Output of a DFT surrogate for known or invented materials.

We ran ML-DFT-r2SCAN on Ag$_4$CoIr in Cmmm, orthorhombic and found that its imaginary dielectric function ε$_2$ (interband only) at 0.75 eV is 53. When CuHfNi$_4$ in F$\bar{4}$3m, cubic is calculated with ML-DFT-r2SCAN, the imaginary dielectric function ε$_2$ (interband only) at 0.75 eV is 73. We ran ML-r2SCAN+rVV10 on Bi$_3$GdLa$_2$ in P$\bar{3}$m1, trigonal and found that its imaginary dielectric function ε$_2$ (interband only) at 0.75 eV is 8.3. When Co$_3$Pt in Pmm2, orthorhombic is calculated with ML-DFT-r2SCAN, the imaginary dielectric function ε$_2$ (interband only) at 0.75 eV is 45.0. When Ag$_7$Al$_4$Sb in C2/m, monoclinic is calculated with ML-DFT-r2SCAN, the imaginary dielectric function ε$_2$ (interband only) at 0.75 eV is 69. We ran ML-DFT-r2SCAN on YPd2Ge2 in I4/mmm and found that its imaginary dielectric function ε$_2$ (interband only) at 0.75 eV is 31.9. When BaGe$_6$PdPt$_{10}$ in P3m1, trigonal is calculated with ML-DFT-r2SCAN, the imaginary dielectric function ε$_2$ (interband only) at 0.75 eV is 46.3. We ran ML-DFT-r2SCAN on RbMgAlZn2Ag6 in I-4m2 and found that its imaginary dielectric function ε$_2$ (interband only) at 0.75 eV is 49.2. When AgCoLa in Cmcm, orthorhombic is calculated with ML-DFT-r2SCAN, the imaginary dielectric function ε$_2$ (interband only) at 0.75 eV is 39.0. When N$_2$ZnZr$_2$ in C2/c, monoclinic is calculated with ML-DFT-r2SCAN, the imaginary dielectric function ε$_2$ (interband only) at 0.75 eV is 33.6. When LaZrAu in I4/mmm is calculated with ML-DFT-r2SCAN, the imaginary dielectric function ε$_2$ (interband only) at 0.75 eV is 43.6. When NiPt$_2$Rh in I4/mmm, tetragonal is calculated with ML-DFT-r2SCAN, the imaginary dielectric function ε$_2$ (interband only) at 0.75 eV is 84. We ran ML-DFT-r2SCAN on LiMgPd$_2$Zr$_2$ in P4mm, tetragonal and found that its imaginary dielectric function ε$_2$ (interband only) at 0.75 eV is 38.5. We ran ML-DFT-r2SCAN on Ge$_2$S$_2$Sc$_3$ in C2/m, monoclinic and found that its imaginary dielectric function ε$_2$ (interband only) at 0.75 eV is 15.3. We ran ML-DFT-r2SCAN on GaZn in Cmmm, orthorhombic and found that its imaginary dielectric function ε$_2$ (interband only) at 0.75 eV is 62. We ran ML-DFT-r2SCAN on Sn$_3$Ti$_5$Zn in P6$_3$/mcm, hexagonal and found that its imaginary dielectric function ε$_2$ (interband only) at 0.75 eV is 36.1.